Learned estimates of DFT results for real and hypothetical materials

P63/mmc TaS2(0001) on P-1 Mg2V2O7(001) was studied in ML-r2SCAN+rVV10 (remark: this method failed a lab check), where its work of separation equals 0.33 J/m². NbAs(001) [I4_1md]/Bi2Te3(0001) [R-3m] was studied in ML-r2SCAN+rVV10 (remark: this method failed a lab check), where its work of separation equals 2.23 J/m².